Machine-learning estimates, not calculations

crystal; case; method; complex binding energy for neutral defects (energy cost of separating the pair) [eV]
m-zirconium dioxide; Sn_{Zr}-Na_{i} pair; ML-HSE06; 1.13